Calculated results with some random noise added

crystal, symmetry, case, method, remark, result
monoclinic ZrO2, -, La on Zr's site next to interstitial H, approximate HSE06, -, transition level above valence band (+1/0) 0.16 eV
4H-SiC, -, Mg_Si-V_Si complex, approximate HSE06, Mg_Si–v_Si(-3) can rearrange into a lower defect; Mg_Si–v_Si(-4) may not be converged; Mg_Si–v_Si can rearrange into a lower defect, "-3/-4 level, VBM-referenced 2.82 eV"
zinc-blende SiGe, F-43m, "P_Ge-P_Si complex, an ordered alloy", approximate HSE06, P_Ge–P_Si can rearrange into a lower defect, "+1/0 level, VBM-referenced 0.25 eV"
HfZrO4, Pc, "Mg occupying one Hf site and La at a site normally held by Zr on neighbouring sites, an ordered alloy", approximate HSE06, the host may rearrange around La_Zr–Mg_Hf(+2); the host may rearrange around La_Zr–Mg_Hf(+1), ε(+2/+1) − E_V 0.34 eV
α-quartz SiO2, -, V_O-V_Si pair, approximate HSE06, v_O–v_Si(-2) may not be converged; v_O–v_Si(-4) may not be converged, (-2/-4) level measured from the valence band maximum 8.05 eV
HfO2, Pca21, complex of aluminum at a hafnium site and tantalum in place of one hafnium atom, approximate HSE06, some electrons of Al_Hf–Ta_Hf(-5) may be the host's own; Al_Hf–Ta_Hf(-5) may not be converged; some electrons of Al_Hf–Ta_Hf(-6) may be the host's own; Al_Hf–Ta_Hf(-6) may not be converged, (-5/-6) level measured from the valence band maximum 5.92 eV
silicon, -, substitutional Ga on the Si site in the first coordination shell of Au substituting for Si, approximate HSE06, at or just beyond a band edge in HSE06, thermodynamic charge transition level (+2/+1) from the valence band 0.12 eV
α-Al2O3, -, single C atom replacing O immediately neighbouring the Zr_Al substitutional defect, approximate HSE06, -, thermodynamic +2/+1 level above the valence band 1.96 eV
bixbyite Sc2O3, -, N on O's site next to a vacancy of O, approximate HSE06, -, thermodynamic charge transition level (+4/+2) from the valence band 1.55 eV
C, Fd-3m, Mg_C-C_i complex, approximate HSE06, Mg_C–C_i(+2) has rearranged away from the named sites; Mg_C–C_i(+1) has rearranged away from the named sites, transition level for +2/+1 relative to the VBM 2.28 eV
zinc-blende GaAs, F-43m, Ga vacancy, approximate HSE06, v_Ga can rearrange into a lower defect, transition level above valence band (0/-1) 0.19 eV
HfSiO4, I41/amd, N on the O sublattice immediately neighbouring a vacancy on the O sublattice, approximate HSE06, -, transition level above valence band (+1/-1) 3.38 eV